Predictions of a model fitted to DFT.

We ran ML-r2SCAN+rVV10 on a learned potential's paths on Ge vacancy hopping in germanium dichloride in Pnma (ion charge: 2, path: the easiest) and found that its migration energy barrier is 0.82 eV.
We ran ML-r2SCAN on a learned potential's paths on Hg vacancy hopping in HgAl$_{2}$ in C2/c (ion charge: 2, path: the easiest) and found that its migration energy barrier is 0.54 eV.
We ran ML-HSE06 on a learned potential's paths on Cu vacancy hopping in ordered Cd$_{0.5}$Hg$_{0.5}$Cu$_{4}$Se$_{5}$ in R3m (ion charge: 2, path: the easiest) and found that its migration energy barrier is 0.65 eV.
We ran ML-HSE06 on a learned potential's paths on Tl migration by the vacancy mechanism in Tl2MnGeSe4 in Imm2 (charge: 1, path: the easiest) and found that its migration energy barrier is 0.47 eV.
When Ca vacancy hopping in calcium tungstate in P2/c (ion charge: 2, path: the easiest) is calculated with ML-r2SCAN on a learned potential's paths, the migration energy barrier is 1.46 eV.
When interstitial Sc ($\mathrm{Sc_{i}}$) diffusion in BaMnSc$_{2}$S$_{5}$ in Pnma (ion charge: 2, path: the easiest) is calculated with ML-r2SCAN on a learned potential's paths, the migration energy barrier is 1.36 eV.
We ran ML-HSE06 on a learned potential's paths on Pr vacancy hopping in Pr$_{3}$CCl$_{5}$ in C2/c (ion charge: 2, path: the easiest) and found that its migration energy barrier is 1.45 eV.
When Te vacancy hopping in Ti$_{5}$Sb$_{2}$Te$_{8}$ in P$\bar{3}$m1 (path: the easiest) is calculated with ML-r2SCAN+rVV10 on a learned potential's paths, the migration energy barrier is 1.37 eV.